ML estimates (not first-principles results):

Calculations on triclinic C13H20ClSeO4 [P-1, no. 2] with ML-r2SCAN + SOC yield a conduction spin splitting of 0.0 meV.